Values estimated by a neural network for real and hypothetical materials.

compound, symmetry, case, method, remark, result
silver calcium chromium oxide (Ag2CaCr2O8), Amm2, -, ML-r²SCAN, -, formation enthalpy -1.75 eV/atom
Sb(01-12) contact to ML SnO, -, -, ML-r²SCAN+rVV10 with HSE06 band edges, this method failed a lab check, Ec − EF at the interface 1.90 eV
amorphous hafnium bismuth oxynitride (Hf0.75Bi0.25O0.627N0.832), -, -, ML-r²SCAN+rVV10, a learned potential made the glass, volumetric mass density 9.76 g/cm3
Ir2Sn(BO3)2F2, I4_1/amd, Si incorporated on the B sublattice, ML-HSE06, further charges may be stable, trap level Et − Ev (+/0) 1.45 eV
amorphous SiO2/HfO2 with an oxide layer of Gd, -, -, ML-r²SCAN, a learned potential made the glass; this method failed a lab check; the HfO2 is largely crystalline, threshold-voltage change (ΔVTH) -0.446 V
Ta-Ni compound Ta8Ni, I4/mmm, -, "ML-r²SCAN, quasi-harmonic to first order", -, average linear CTE at 300 K (r2SCAN) 6.6 ×10⁻⁶ K⁻¹
actinium titanium oxide (AcTiO3), Fm-3m, -, ML-r²SCAN, -, Drude plasma energy ħΩ_p 2.35 eV
CrO2(100) on an AlGa3N4(010) [wurtzite (11-20)] substrate, -, -, ML-r²SCAN+rVV10, this method failed a lab check, interfacial work of separation 1.65 J/m^2
BeGeAsP, Cc, P vacancy, ML-DD-RSH-CAM, further charges may be stable, trap level Et − Ev (+/0) 0.49 eV
NbSb2(20-1) deposited on TiO2(100) (P4_2/mnm), -, -, ML-r²SCAN+rVV10 with HSE06 band edges, this method failed a lab check, Ec − EF at the interface 0.50 eV
erbium lutetium oxide (ErLuO3), R3c, -, ML-r²SCANh, -, static dielectric constant 14.2
amorphous La0.5Si0.38Sc0.12O1.69, -, -, ML-r²SCAN, a learned potential made the glass, ΔE_form -3.46 eV/atom
copper nickel oxide (Cu3NiO6), R-3m, -, ML-r²SCAN+U, -, bulk elastic modulus 140 GPa
amorphous Se0.87Rh0.1Sb0.03, -, -, ML-r²SCAN+D3, a learned potential made the glass, ΔE_form -0.10 eV/atom
amorphous Te0.53Sb0.22Ag0.17Ge0.08, -, -, ML-r²SCAN+rVV10, a learned potential made the glass, per-atom formation energy 0.02 eV/atom
"a-SiO2/(Lu,Rb)Ox/a-HfO2 (Lu:Rb = 75:25 in the interlayer)", -, -, ML-r²SCAN, a learned potential made the glass; this method failed a lab check; the HfO2 is largely crystalline, threshold-voltage change (ΔVTH) -0.685 V